The following values are all machine-learning estimates of the named functional's results, rather than calculations or measurements. Some random noise has been added.

The energy of segregation (dopant at the optimal interface site minus dopant in the semiconductor) obtained with ML-estimated r2SCAN for interstitial Li at the Si(001) face beneath a layer of Pt (remark: an idealized interface) is -1.3 eV.
ML-estimated r2SCAN predicts the energy of segregation (dopant at the optimal interface site minus dopant in the semiconductor) for B substituting for Ge at the interface that Ge(001) forms with Ga (remark: an idealized interface) to be -0.37 eV.
Question: For one P atom in place of a host Si atom at the amorphous Al2Hf2O7/Si(001) interface (remark: an idealized interface; a learned potential made the glass), what is the segregation energy (energy change on moving the dopant from inside the semiconductor to its most stable interface site) in ML-estimated r2SCAN? Answer: about -0.8 eV.
Question: For Nb at an interstitial site located at the Ge(001)/Y3Si5 boundary (remark: an idealized interface), what is the solute segregation energy (energy with the dopant at its preferred interface site less that with it in the semiconductor) in ML-estimated r2SCAN? Answer: -2.32 eV.
